None of the values below was calculated or measured; each is a machine-learned estimate of what the named method would yield. Some random noise has been added.

Turning to a substitutional C impurity adjacent to a substitutional Nb impurity in diamond-cubic Ge, the ML-estimated hybrid DFT (HSE06) pairing energy (energy released on pairing) for neutral defects amounts to 1.3 eV.
Checked the ML-estimated DFT (r2SCAN) impurity-modified work of separation for magnesium(0001) on titanium monoboride (210) (FeB type) with 6.4 atoms/nm² of B between them (remark: not checked against measurements) and got 2.3 J/m2.
This section concerns a pair made of chlorine incorporated on the oxygen sublattice and sodium in an interstitial position in α-quartz germanium dioxide, whose pair binding energy (neutral pair from neutral constituents, positive means attraction) in ML-estimated hybrid DFT (HSE06) is about 0.5 eV.
For an extra Au atom between lattice sites in the interfacial region of aluminum/silicon(111) (remark: an idealized interface), we find the ML-estimated DFT (r2SCAN) segregation energy (dopant energy at the best interface site minus that inside the semiconductor) to be -3.5 eV.
Going by ML-estimated hybrid DFT (HSE06), the binding energy (separated minus paired, all defects neutral) for one Cu atom adsorbed on the sheet trapped at a single Mo vacancy in 1L molybdenum diselenide should be about 3.45 eV.
Our ML-estimated r2SCAN+rVV10 estimate of the work of separation (relaxed, with the impurity staying on whichever surface gives the lower energy) for ruthenium(0001) bonded to cadmium fluoride (111) (fluorite type) with S at an areal density of 2.3 nm^-2 in between (remark: this method failed a lab check: a work of adhesion's change between two substrates) is about 0.86 J/m2.
